Surrogate-model predictions

- I4/mcm Pt3Ge(211) on Fm-3m Rh(111): surrogate r2SCAN+rVV10 ideal work of separation 3.77 J/m²
- bcc Mo(111) grown on rhombohedral Sr2NI(0001): surrogate r2SCAN+rVV10 (remark: this method failed a lab check: work of separation) ideal work of separation 0.75 J/m²
- tetragonal Sr2Nb5O9(001) grown on cubic ScPdSb(100): surrogate r2SCAN+rVV10 (remark: this method failed a lab check: work of separation) ideal work of separation 1.16 J/m²
- P42/mnm CrO2(101) on Im-3m Cs(110): surrogate r2SCAN+rVV10 ideal work of separation 1.76 J/m²
- P-4m2 InGaSb2(100) [zincblende (110)] on R-3m KNdS2(10-14): surrogate r2SCAN+rVV10 ideal work of separation 0.41 J/m²
- tetragonal Cu2CdGeSe4(103) grown on orthorhombic MgB7(001): surrogate r2SCAN+rVV10 ideal work of separation 1.85 J/m²
- rock-salt NdS(100) grown on cubic HoTl(110): surrogate r2SCAN+rVV10 ideal work of separation 1.17 J/m²
- Fm-3m VN(100) on Pm-3m Na3OCl(110): surrogate r2SCAN+rVV10 (remark: this method failed a lab check: work of separation) ideal work of separation 0.63 J/m²
- Fd-3m YPt2(111) on Im-3m Na(110): surrogate r2SCAN+rVV10 ideal work of separation 1.61 J/m²
- tetragonal Ir3Si(001) grown on kesterite Cu2ZnSnS4(100): surrogate r2SCAN+rVV10 (remark: this method failed a lab check: work of separation) ideal work of separation 2.73 J/m²
- SnO(001)–Y(0001) interface: surrogate r2SCAN+rVV10 (remark: this method failed a lab check: a work of adhesion's change between two substrates) ideal work of separation 1.08 J/m²
- hexagonal BN(0001) grown on cubic KBr(100): surrogate r2SCAN+rVV10 ideal work of separation 0.25 J/m²